PrTiGe in I4/mmm was studied in ML-DFT (r2SCAN), where its unscreened plasma energy of free electrons equals 2.37 eV.

Within ML-DFT (r2SCAN), Mg4In2AlSi in P-6m2 is found to have a unscreened plasma energy of free electrons of 7.04 eV.

Within ML-DFT (r2SCAN), Nb3Ga2F in #213 is found to have a unscreened plasma energy of free electrons of 1.99 eV.

Within ML-DFT (r2SCAN), Zr3NiPt2ZnIr2 in #38 is found to have a unscreened plasma energy of free electrons of 3.54 eV.

Within ML-DFT (r2SCAN), AgU2Ga2 in #72 is found to have a unscreened plasma energy of free electrons of 1.85 eV.

RhPt9Zn2 in P4/mmm was studied in ML-DFT (r2SCAN), where its unscreened plasma energy of free electrons equals 4.48 eV.

Within ML-DFT (r2SCAN), InZr3Sb4 in #146 is found to have a unscreened plasma energy of free electrons of 3.01 eV.

ordered Ta0.5Nb0.5S2 in #146 was studied in ML-DFT (r2SCAN), where its unscreened plasma energy of free electrons equals 2.66 eV.

Fe6RhV in #123 was studied in ML-DFT (r2SCAN), where its unscreened plasma energy of free electrons equals 4.63 eV.

Within ML-DFT (r2SCAN), Sc3Ga4Ge4 in #150 is found to have a unscreened plasma energy of free electrons of 3.34 eV.

PdZn7 in #225 was studied in ML-DFT (r2SCAN), where its unscreened plasma energy of free electrons equals 8.12 eV.

LaRh2Bi2 in P21/m was studied in ML-DFT (r2SCAN), where its unscreened plasma energy of free electrons equals 3.52 eV.

MnNbGa4Ni6 in #107 was studied in ML-DFT (r2SCAN), where its unscreened plasma energy of free electrons equals 3.80 eV.

Within ML-DFT (r2SCAN), Li17MnN6 in #25 is found to have a unscreened plasma energy of free electrons of 1.26 eV.

Within ML-DFT (r2SCAN), BaLaIn10Ni3 in #164 is found to have a unscreened plasma energy of free electrons of 3.91 eV.

Within ML-DFT (r2SCAN), NbV2Mo3Ir6Pt4 in #123 is found to have a unscreened plasma energy of free electrons of 4.85 eV.

Within ML-DFT (r2SCAN), NbMoIr2 in #139 is found to have a unscreened plasma energy of free electrons of 7.55 eV.

Within ML-DFT (r2SCAN), Rh6Mn2Zn in #12 is found to have a unscreened plasma energy of free electrons of 2.88 eV.

Within ML-DFT (r2SCAN), Y2ScCIr in I-4m2 is found to have a unscreened plasma energy of free electrons of 3.11 eV.

Y4NiIn in #216 was studied in ML-DFT (r2SCAN), where its unscreened plasma energy of free electrons equals 1.47 eV.

Within ML-DFT (r2SCAN), Mn3Pd4Sb in #166 is found to have a unscreened plasma energy of free electrons of 3.92 eV.

Within ML-DFT (r2SCAN), CoIr3 in #187 is found to have a unscreened plasma energy of free electrons of 6.75 eV.

Within ML-DFT (r2SCAN), SrSc13 in #226 is found to have a unscreened plasma energy of free electrons of 1.75 eV.

Mn3FePt6 in #8 was studied in ML-DFT (r2SCAN), where its unscreened plasma energy of free electrons equals 3.24 eV.

ZrPdGa in #189 was studied in ML-DFT (r2SCAN), where its unscreened plasma energy of free electrons equals 2.73 eV.

Within ML-DFT (r2SCAN), LaRhCuIn5 in #44 is found to have a unscreened plasma energy of free electrons of 4.18 eV.

Within ML-DFT (r2SCAN), Sr2Zn7Al in #115 is found to have a unscreened plasma energy of free electrons of 5.70 eV.

ZrTi2Te3Ru6 in #139 was studied in ML-DFT (r2SCAN), where its unscreened plasma energy of free electrons equals 2.75 eV.

Within ML-DFT (r2SCAN), Li13Ni3 in #227 is found to have a unscreened plasma energy of free electrons of 3.81 eV.

VW5Os4 in P4/mmm was studied in ML-DFT (r2SCAN), where its unscreened plasma energy of free electrons equals 5.83 eV.

Y2PtGa in P21/m was studied in ML-DFT (r2SCAN), where its unscreened plasma energy of free electrons equals 3.08 eV.

BaScPd2 in P4/mmm was studied in ML-DFT (r2SCAN), where its unscreened plasma energy of free electrons equals 4.45 eV.